Calculated results with some random noise added

zinc-blende ZnS, interstitial Cl (Cl_i) diffusion, 1+ charge state by approximate HSE06 → migration energy (Em) for three-dimensional transport 1.01 eV
zinc telluride, interstitial H (H_i) diffusion, 1+ charge state by approximate HSE06 → migration energy (Em) for three-dimensional transport 0.26 eV
monoclinic hafnium oxide, interstitial Cu (Cu_i) diffusion, 2+ charge state, unpaired electrons: 1 by approximate HSE06 → migration energy (Em) for three-dimensional transport 3.12 eV
BN [F-43m], Ge migration by the interstitial mechanism, zinc-blende, charge +2 by approximate r2SCAN → migration energy (Em) for three-dimensional transport 4.9 eV
gallium nitride, interstitial Sn (Sn_i) diffusion, 2+ charge state by approximate HSE06 → Em in the (0 0 1) plane 1.62 eV
β-gallium oxide, interstitial C (C_i) diffusion, 4+ charge state by approximate HSE06 → migration barrier Em in the [0 1 0] direction 1.22 eV
InP [F-43m], Mo migration by the interstitial mechanism, zinc-blende, charge +1, unpaired electrons: 5 by approximate r2SCAN (remark: The test that the top is a first-order saddle didn't settle) → migration energy (Em) for three-dimensional transport 1.84 eV
4H-silicon carbide, interstitial As (As_i) diffusion, 3+ charge state by approximate r2SCAN → Em in the (0 0 1) plane 2.67 eV
YF3 [Pnma], Co migration by the interstitial mechanism, orthorhombic, charge 0, unpaired electrons: 1 by approximate HSE06 → migration barrier Em in the [0 1 0] direction 0.38 eV
rutile titanium dioxide, interstitial Be (Be_i) diffusion, 2+ charge state by approximate r2SCAN → migration barrier Em in the [0 0 1] direction 0.51 eV
LiTaO3 [R3c], H migration by the interstitial mechanism, rhombohedral, charge +1 by approximate r2SCAN → migration barrier Em in the [1 -1 -1] direction 1.11 eV
diamond-cubic carbon, interstitial Ag (Ag_i) diffusion, 1+ charge state by approximate r2SCAN → migration energy (Em) for three-dimensional transport 4.33 eV
WC-type tantalum nitride, N-vacancy-assisted migration of N-site As by approximate r2SCAN → Em in the (0 0 1) plane 5.1 eV
tetragonal strontium titanate, interstitial B (B_i) diffusion, 3+ charge state by approximate r2SCAN → migration energy (Em) for three-dimensional transport 1.75 eV
platinum, interstitial F (F_i) diffusion by approximate r2SCAN → migration energy (Em) for three-dimensional transport 0.63 eV
InGaZnO4 [P2/m], Ti migration by the interstitial mechanism, ordered crystalline, charge +4 by approximate r2SCAN (remark: In r2SCAN a form with the displaced host atom further from the guest, or the host further rearranged, lies up to 0.9 eV below the lowest compact form) → migration barrier Em in the [0 1 0] direction 1.72 eV